Surrogate-model predictions

According to estimated r²SCAN+rVV10, ScSb(100) (Fm-3m) grown on Pa(110) (I4/mmm) has a work of separation of 1.96 J/m².
According to estimated r²SCAN+rVV10, Mo(111) (Im-3m) grown on NbN(100) (Fm-3m) has a work of separation of 3.11 J/m².
According to estimated r²SCAN+rVV10, Pm-3m RuAl(100) on Pnma SrHfO3(010) (remark: this method failed a lab check: work of separation) has a work of separation of 3.06 J/m².
At the estimated r²SCAN+rVV10 level, TaN(100) (Fm-3m) grown on W(111) (Im-3m) shows a work of separation of 4.22 J/m².
According to estimated r²SCAN+rVV10, CuGaS2(110) (I-42d) grown on C(100) (Fd-3m) has a work of separation of 3.32 J/m².
At the estimated r²SCAN+rVV10 level, BaTiO3(11-20) (R3m) grown on CaTiO3(001) (Pnma) shows a work of separation of 2.64 J/m².
According to estimated r²SCAN+rVV10, CuAu3(110) (Pm-3m) grown on NaCl(110) (Fm-3m) (remark: this method failed a lab check: work of separation) has a work of separation of 0.71 J/m².
According to estimated r²SCAN+rVV10, the interface between Ag(001) and corundum-type In2O3(01−12) (remark: this method failed a lab check: a work of adhesion's change between two substrates) has a work of separation of 1.29 J/m².
At the estimated r²SCAN+rVV10 level, Pm-3m LaMg(100) on P-6m2 MoP(0001) shows a work of separation of 3.26 J/m².
According to estimated r²SCAN+rVV10, P6/mmm YGa2(10-11) on Pnma Ru2Si(001) has a work of separation of 3.31 J/m².
At the estimated r²SCAN+rVV10 level, Pa(110) (I4/mmm) grown on AlInN2(100) (Pmc21) [wurtzite (11-20)] (remark: this method failed a lab check: work of separation) shows a work of separation of 4.07 J/m².
At the estimated r²SCAN+rVV10 level, the interface between Be(0001) and SrO-terminated SrTiO3(001) (remark: this method failed a lab check: a work of adhesion's change between two substrates) shows a work of separation of 1.04 J/m².
According to estimated r²SCAN+rVV10, Ir2P(100) (Fm-3m) grown on YF3(111) (Pnma) (remark: this method failed a lab check: work of separation) has a work of separation of 0.66 J/m².
At the estimated r²SCAN+rVV10 level, Cs(100) (Im-3m) grown on Ba2CaWO6(001) (I4/m) (remark: this method failed a lab check: work of separation) shows a work of separation of 0.73 J/m².
At the estimated r²SCAN+rVV10 level, TbMg(111) (Pm-3m) grown on Nb6C5(021) (C2/m) shows a work of separation of 3.06 J/m².
According to estimated r²SCAN+rVV10, Cu3Au(111) on MgCO3(10−14) (calcite structure) (remark: this method failed a lab check: a work of adhesion's change between two substrates) has a work of separation of 0.49 J/m².